amorphous Si43B35P22 oxide by ML-r2SCAN+rVV10 (remark: a learned potential made the glass) → modulus of elasticity 47.9 GPa
amorphous In48Zn39Ge7Sn6 oxide by ML-r2SCAN+rVV10 (remark: a learned potential made the glass) → modulus of elasticity 103 GPa
amorphous Sn49Zn30Si19Ag2 oxide by ML-r2SCAN+rVV10 (remark: a learned potential made the glass) → modulus of elasticity 104 GPa
a-Na85Co15 (2.555 g/cm3) by ML-r2SCAN+rVV10 (remark: a learned potential made the glass) → modulus of elasticity 37.4 GPa
melt-quenched amorphous Ta2O5-Al2O3-TiO2 (molar ratio 80.4:15.7:3.9) by ML-r2SCAN+rVV10 (remark: a learned potential made the glass) → modulus of elasticity 93 GPa
a-Fe68B18Hf8Zr6 by ML-r2SCAN (remark: a learned potential made the glass; the modulus is about 15% above a fully relaxed glass's) → modulus of elasticity 150 GPa
amorphous B67La33 oxide by ML-r2SCAN+rVV10 (remark: a learned potential made the glass) → modulus of elasticity 66 GPa
amorphous Sr44Si33B23 oxide by ML-r2SCAN+rVV10 (remark: a learned potential made the glass) → modulus of elasticity 56 GPa
melt-quenched amorphous Ta2O5-GeO2 (molar ratio 65.3:34.7) by ML-r2SCAN+rVV10 (remark: a learned potential made the glass) → modulus of elasticity 86 GPa
melt-quenched amorphous SnO2–ZnO–Ga2O3 (58.5 mol% SnO2, 35.1 mol% ZnO, 6.4 mol% Ga2O3) by ML-r2SCAN+rVV10 (remark: a learned potential made the glass) → modulus of elasticity 120 GPa
amorphous Si51B49 at 1.981 g/cm³ by ML-r2SCAN+rVV10 (remark: a learned potential made the glass) → modulus of elasticity 113 GPa
melt-quenched amorphous SnO2-In2O3-Ga2O3 (molar ratio 67.5:27.8:4.6) by ML-r2SCAN+rVV10 (remark: a learned potential made the glass) → modulus of elasticity 120 GPa
amorphous Fe88Zr12 oxide by ML-r2SCAN+rVV10 (remark: a learned potential made the glass) → modulus of elasticity 109 GPa
melt-quenched amorphous Ge20Se30Te50 by ML-r2SCAN+rVV10 (remark: a learned potential made the glass) → modulus of elasticity 17.2 GPa
amorphous Si54Nb36Ta10 by ML-r2SCAN (remark: a learned potential made the glass; the modulus is about 15% above a fully relaxed glass's) → modulus of elasticity 184 GPa
melt-quenched amorphous Si83Ag17 by ML-r2SCAN+rVV10 (remark: a learned potential made the glass) → modulus of elasticity 92 GPa
melt-quenched amorphous Al2O3–CaO–GeO2–SiO2 (21.2 mol% Al2O3, 42.4 mol% CaO, 19.4 mol% GeO2, 17 mol% SiO2) by ML-r2SCAN+rVV10 (remark: a learned potential made the glass) → modulus of elasticity 85 GPa
melt-quenched amorphous B2O3–Al2O3–SiO2 (38.1 mol% B2O3, 20.6 mol% Al2O3, 41.3 mol% SiO2) by ML-r2SCAN+rVV10 (remark: a learned potential made the glass) → modulus of elasticity 51.3 GPa
a-Ta75Ni14Ge11 by ML-r2SCAN (remark: a learned potential made the glass; the modulus is about 15% above a fully relaxed glass's) → modulus of elasticity 150 GPa
a-Fe73Ti14B13 by ML-r2SCAN (remark: a learned potential made the glass; the modulus is about 15% above a fully relaxed glass's) → modulus of elasticity 147 GPa
amorphous Al47Se38Hf15 oxynitride with 50% N by ML-r2SCAN+rVV10 (remark: a learned potential made the glass) → modulus of elasticity 133 GPa
melt-quenched amorphous O84S16 (2.910 g/cm3) by ML-r2SCAN+rVV10 (remark: a learned potential made the glass) → modulus of elasticity 200 GPa
amorphous Al61Si21Zr18 oxide by ML-r2SCAN+rVV10 (remark: a learned potential made the glass) → modulus of elasticity 127 GPa
melt-quenched amorphous Ga2O3–SnO2–ZnO (29.9 mol% Ga2O3, 41.6 mol% SnO2, 28.6 mol% ZnO) by ML-r2SCAN+rVV10 (remark: a learned potential made the glass) → modulus of elasticity 119 GPa
melt-quenched amorphous Se46P39Ta15 by ML-r2SCAN+rVV10 (remark: a learned potential made the glass) → modulus of elasticity 26.5 GPa
amorphous Fe37Ni24B28Mo11 by ML-r2SCAN (remark: a learned potential made the glass; the modulus is about 15% above a fully relaxed glass's) → modulus of elasticity 181 GPa
amorphous Si50C50 at 2.391 g/cm³ by ML-r2SCAN+rVV10 (remark: a learned potential made the glass) → modulus of elasticity 206 GPa
melt-quenched amorphous Se41Sb32As14Ge13 by ML-r2SCAN+rVV10 (remark: a learned potential made the glass) → modulus of elasticity 23.5 GPa
amorphous Ge30Sb8S62 by ML-r2SCAN+rVV10 (remark: a learned potential made the glass) → modulus of elasticity 20.1 GPa
melt-quenched amorphous S10Se90 by ML-r2SCAN+rVV10 (remark: a learned potential made the glass) → modulus of elasticity 11.2 GPa
melt-quenched amorphous SiO2–ZnO–Al2O3 (61.1 mol% SiO2, 33.7 mol% ZnO, 5.3 mol% Al2O3) by ML-r2SCAN+rVV10 (remark: a learned potential made the glass) → modulus of elasticity 70 GPa
melt-quenched amorphous H32N12Si56 (1.798 g/cm3) by ML-r2SCAN+rVV10 (remark: a learned potential made the glass) → modulus of elasticity 54 GPa